Neural-network predictions for materials that may not exist (not simulated directly):

When Pd<sub>2</sub>B (No. 58) is calculated with ML-r²SCAN, the B<sub>0</sub> is 188 GPa. When the (203) facet of SrMgPd (No. 62) is calculated with ML-RPBE, the DFT-RPBE adsorption energy E<sub>ads</sub> of H is -0.35 eV.